Rough figures, taken from calculations and perturbed at random

Compound; Space group; System; Functional; Remark; Result
ordered Hf₀.₅Zr₀.₅O₂; #7; Si_Hf-Si_Hf complex, atomically ordered alloy; approximate HSE06; -; binding energy of the complex (neutral defects, energy released on pairing) 0.83 eV
InGaZnO4; P2/m; vacancy of Zn next to a vacancy of Zn, an ordered alloy; approximate HSE06; "v_Zn–v_Zn(0) can rearrange into a lower defect; v_Zn–v_Zn can rearrange into a lower defect; the host may rearrange around v_Zn(0)"; binding energy of the complex (neutral defects, energy released on pairing) 1.77 eV
β-gallia; #12; Mg_Ga-Si_Ga complex; approximate HSE06; -; binding energy of the complex (Mg_Ga⁰ + Si_Ga⁺ -> (Mg_Ga–Si_Ga)⁺, energy released on pairing) 0.14 eV
4H-SiC; P63mc; O on C's site next to O on C's site; approximate HSE06; -; binding energy of the complex (O_C⁰ + O_C⁰ + e⁻ -> (O_C–O_C)⁻, energy released on pairing) 1.76 eV
baddeleyite-type hafnium dioxide; -; Mg_Hf-Cuᵢ complex; approximate HSE06; -; binding energy of the complex (neutral defects, energy released on pairing) 7.39 eV
Si (elemental silicon); -; In_Si-Feᵢ complex; approximate HSE06; -; E_c − ε(+/0) 0.8 eV
AlN (aluminium nitride); -; O_N-V_Al complex; approximate HSE06; -; E_c − ε(0/-) 3.52 eV
rhombohedral lanthanum aluminum oxide; -; F_O-V_La complex; approximate HSE06; -; ε(2+/+) − E_v 0.18 eV
alpha-quartz SiO2; P3221; Hf on Si's site next to interstitial H; approximate HSE06; -; binding energy of the complex (Hf_Si⁰ + Hᵢ⁻ -> (Hf_Si–Hᵢ)⁻, energy released on pairing) 0.8 eV
ZnO (zinc monoxide); -; Cu_Zn-V_Zn complex; approximate HSE06; -; binding energy of the complex (Fermi energy at the conduction band edge, energy released on pairing) 0.23 eV
zircon-type hafnium(IV) silicate; -; Ti_Hf-V_O complex; approximate HSE06; -; binding energy of the complex (Ti_Hf²⁻ + V_O⁰ -> (Ti_Hf–V_O)²⁻, energy released on pairing) 0.93 eV
GaAs (gallium monoarsenide); -; Cu_Ga-Te_As complex; approximate HSE06; -; ε(0/-) − E_v -0.05 eV